- Ag(001)–Sc2O3(110) interface: ML-r²SCAN+rVV10 with HSE06 band edges n-type SBH 2.45 eV
- Al(001)–LaInO3(100) interface: ML-r²SCAN+rVV10 with HSE06 band edges n-type SBH 0.76 eV
- Al3Sc(111)–La-terminated La2SiO5(010) interface: ML-r²SCAN+rVV10 with HSE06 band edges n-type SBH 1.82 eV
- Zn(0001)–GaN(11−20) interface: ML-r²SCAN+rVV10 with HSE06 band edges n-type SBH 1.09 eV
- Rh(111) on TeO2(101) (paratellurite structure): ML-r²SCAN+rVV10 with HSE06 band edges n-type SBH 1.91 eV
- Bi(0001) on ZrO2-ended BaZrO3(001) (cubic perovskite structure): ML-r²SCAN+rVV10 with HSE06 band edges n-type SBH 2.42 eV
- Al(001) on C(001) (diamond structure): ML-r²SCAN+rVV10 with HSE06 band edges n-type SBH 4.37 eV
- Sn(100)–KCl(110) interface: ML-r²SCAN+rVV10 with HSE06 band edges n-type SBH 2.94 eV
- TiN(001)–TeO2(101) interface: ML-r²SCAN+rVV10 with HSE06 band edges n-type SBH 1.33 eV
- Ag(001) on SiO2(110) (rutile structure): ML-r²SCAN+rVV10 with HSE06 band edges n-type SBH 3.09 eV
- RuAl(110)–ZnTiO3(0001) interface: ML-r²SCAN+rVV10 with HSE06 band edges n-type SBH 1.65 eV
- Pb(001)–YF3(010) interface: ML-r²SCAN+rVV10 with HSE06 band edges n-type SBH 3.46 eV